Values estimated by a neural network for known or invented materials (not first-principles results).

| crystal | symmetry | system | method | ΔEf [eV] |
|---|---|---|---|---|
| Pd3Ba2 | No. 194 | neutral Pd monovacancy (V_Pd), Pd-rich chemical potentials | ML-r2SCAN | 0.9 |
| Bi4As2Te3 | P-3m1 | neutral Te vacancy, Te-rich | ML-r2SCAN | 1.5 |
| Na2BaCuGaGe3 | No. 31 | neutral Cu monovacancy (V_Cu), Cu-rich chemical potentials | ML-r2SCAN | 0.8 |
| HfMnSi2 | No. 55 | neutral Si monovacancy (V_Si), Si-rich chemical potentials | ML-r2SCAN | 2.1 |
| Li3ScCu4S5 | No. 160 | neutral S monovacancy (V_S), S-rich chemical potentials | ML-r²SCAN+rVV10 | 3.4 |
| AlCrV2O8 | No. 12 | neutral O monovacancy (v_O), O-rich chemical potentials | ML-r2SCAN | 4.5 |
| Ba2TiO3 | No. 164 | neutral O monovacancy (V_O), O-rich chemical potentials | ML-r²SCAN+U | 6.4 |
| Ba3CoNb2O9 | Pca21 | neutral O vacancy, O-rich | ML-r²SCAN+U | 5.8 |